Estimates, from a fitted model

# ML-estimated melting temperature T_m [kelvin]
Au₂Sn, 848
SrNa₂, 513
Al₁₄La₁₃, 1423
H₀.₃Na₁.₇PdCl₄ (P4/ncc), 592
La₃Si₂, 1658
SrCa3F8, 1548
CdScCl₄, 802
SnPd₇, 1570
Zr3C2 (P4/mbm), 2893
ZnLi₂SiS₄ (Pna2₁), 1265
CdRe₂O₈, 877
HgIr, 1385
LiTbH₄ (I4₁/a), 1094
CuIn₂Te₃Pd, 953
Yb₃Si₅ (P6/mmm), 1612
HfNa₆Sc₂Cs₂Br₁₈, 858
Ce6Mg2Co2Pd9Ge15, 1358
VZr, 1666
TmIr₀.₈Rh₀.₂, 2177
Bi₂Cl₉Rb₃, 848
HfAg8S6 (Pna21), 1213
NiBPd, 1332
LaNa₂Br₅, 827
BiNa₃S₃, 987
In0.96Al0.04Te0.99, 927
IrAg₂CdTl₂Nd₄, 1225
Mn4Si3 (Cmcm), 1449
BaRbBr₃ (Pnma), 977
SiW₂, 2520
IrIn₂, 1320
AgAlMg₂Se₄, 1353
LiFeBiF7, 873